Neural-network predictions for materials that may not exist (not first-principles results)

| compound | space group | case | theory | remark | result |
|---|---|---|---|---|---|
| Al2O3 with a crystalline Mo3WN4 metal gate | - | - | ML-r2SCAN | a learned potential made the glass | unrelaxed work of adhesion 1.68 J m⁻² |
| Sn | No. 227 | dilute solid solution of yttrium | ML-r2SCAN | - | solution energy referenced to the solute's elemental chemical potential 0.08 eV |
| film of Bi(0001) on β-YF3-structured YF3(001) | - | - | ML-r²SCAN+rVV10 with HSE06 band edges | - | Schottky barrier height for electrons 4.44 eV |
| Cs2NaTiF6 | No. 12 | at 300 K | ML-r²SCAN+U | - | kL (no isotope scattering) 1.24 W/(m K) |
| CuAlSi2As4 | No. 7 | - | ML-r²SCAN and r²SCAN+rVV10 | - | static dielectric constant κ 12.6 |
| Tl(0001)–single-layer BiOCl interface | - | - | ML-r²SCAN+rVV10 with HSE06 band edges | this method failed a lab check | Schottky barrier height for electrons -0.42 eV |
| Si4H2RuN2O10 | No. 2 | - | ML-r²SCAN+rVV10 | - | effective mass of electrons 10.4 m0 |
| HfO2 with an Y3Ir metal gate | - | - | ML-r2SCAN | a learned potential made the glass | unrelaxed work of adhesion 3.33 J m⁻² |
| BaLa2Cu2Ir8Rh9 | No. 166 | - | ML-r2SCAN | - | bulk modulus K 196 GPa |
| hexagonal BN(0001) deposited on rhombohedral LaAlO3(0001) | - | - | ML-r²SCAN+rVV10 | this method failed a lab check | work of separation (WoS) 0.38 J m⁻² |
| Na2TaMn2AsO10 | No. 15 | at 300 K | ML-r²SCAN+U | - | kL (no isotope scattering) 2.35 W/(m K) |
| Li3PrTi3Mn2S11 | No. 15 | - | ML-r²SCAN, quasi-harmonic to first order | - | r2SCAN-calculated average linear thermal expansivity at T = 300 K 17.7 ×10⁻⁶ K⁻¹ |
| La3Ru3VP2 | P-62m | - | ML-PBEsol | - | intrinsic resistivity at 300 K 103 μΩ-cm |
| TlPrZnSe3(101) slab | No. 63 | - | ML-r2SCAN | - | surface energy per unit area 0.32 J m⁻² |
| SrCoF6 | No. 148 | - | ML-r²SCAN+U | - | G-modulus 16.2 GPa |
| Sm2O3 | Ia-3 | at 300 K | ML-r2SCAN | - | kL (no isotope scattering) 10.6 W/(m K) |
| NiTe2–single-layer PtS2 interface | - | - | ML-r²SCAN+rVV10 | - | rigid work of separation 0.30 J m⁻² |
| Ba6SrIr | No. 15 | - | ML-r2SCAN | - | unscreened plasma frequency 1.37 eV |
| a-SiO2/a-HfO2 interface with Eu–In oxide interlayer (cation ratio 50:50) | - | - | ML-r2SCAN | a learned potential made the glass; this method failed a lab check; the HfO2 is largely crystalline | threshold-voltage change (ΔVTH) -0.300 V |
| Li12Mg6Ga(11-20) slab | No. 148 | - | ML-r²SCAN+rVV10 | - | surface energy per unit area 0.67 J m⁻² |
| Al2O3 with a LaAg metal gate | - | - | ML-r2SCAN | a learned potential made the glass; this method failed a lab check | effective work function (EWF) 3.41 eV |
| amorphous Ba64Si36 oxynitride with 50% N | - | - | ML-r²SCAN+rVV10 | a learned potential made the glass | formation energy -2.09 eV/atom |
| ZrSc5Cr4Cu3Au2 | No. 65 | - | ML-r2SCAN | - | unscreened plasma frequency 2.71 eV |
| C4H11NO2 | P21/c | - | ML-HSE06 | - | estimated VBM–CBM gap 7.06 eV |